Approximate values from a learned model for real and hypothetical materials

Calculations on the amorphous SiO2/HfO2 interface modified by an oxide layer of 75 at.% Li and 25 at.% Tl on a cation basis with ML-r²SCAN (remark: a learned potential made the glass; this method failed a lab check; the HfO2 is largely crystalline) yield a ΔVth of -1.044 V.

With ML-r²SCAN, we obtain for Pd2Pt4V [C2/m, no. 12] a shear modulus μ of 80 GPa.

Calculations on a (116)-oriented surface of CuRh4 [I4/mmm, no. 139] with ML-r2SCAN+rVV10 yield a work function Φ of 5.05 eV.

Calculations on amorphous La42Si34Ti24 oxide with ML-r²SCAN (remark: a learned potential made the glass) yield a static dielectric constant of 16.7.

Calculations on the v(Si)× defect in CeFe2Si2 [I4/mmm, no. 139] (at the Si-rich extreme) with ML-r²SCAN yield a defect formation enthalpy ΔHf of 3.06 eV.

Calculations on NaGdTe4 [P4/nbm, no. 125] with ML-r2SCAN+U+rVV10 (remark: without LO-TO splitting) yield a highest-frequency Γ mode without LO–TO splitting of 188 cm^-1.

Calculations on TiS2 [R3m] with ML-r2SCAN+rVV10 yield a κL (avg., isotopically pure, 300 K, r2SCAN-BTE) of 14.2 W/(m·K).

Calculations on P63/mmc Mo2GaC(0001) on I-42d CuAlS2(110) with ML-r2SCAN+rVV10 (remark: this method failed a lab check) yield a work of separation of 2.56 J/m².

With ML-HSE06+SOC, we obtain for the InxAl1−xP (x = 0.625)/germanium interface on In0.5Al0.5P(001) (remark: this method failed a lab check) an Ev(In0.625Al0.375P) - Ev(Ge) of -1.16 eV.

With ML-r2SCAN+rVV10, without spin-orbit coupling, over all directions, we obtain for CaMgS2 [Cmcm, no. 63] a conduction-band effective mass of 0.51 m_e.

Calculations on crystalline W3Ir on amorphous HfSiO4 with ML-r²SCAN (remark: a learned potential made the glass; this method failed a lab check) yield an effective metal work function of 4.60 eV.

Calculations on LuMo(PO4)3 [P-1, no. 2] with ML-r²SCAN yield a conduction-band effective mass of 4.3 m_e.

Calculations on a (10-10)-oriented surface of Ni2SnSb [P-6m2, no. 187] with an ML model of the study of adsorption in HSE06+D4 (starting from r2SCAN's structures) yield a ΔE_H* (HSE06+D4) of -0.55 eV.

With ML-r²SCAN, we obtain for Y in Pt at 600 K a ΔG_seg at grain boundaries of -0.72 eV.

Calculations on Ce3Gd2AmO6 [R-3m, no. 166] with ML-r²SCAN yield an estimated bandgap of 0.00 eV.

Calculations on amorphous Al39Si25Y24Ta12 oxide with ML-r²SCAN (remark: a learned potential made the glass) yield an estimated energy gap including band tails of 4.21 eV.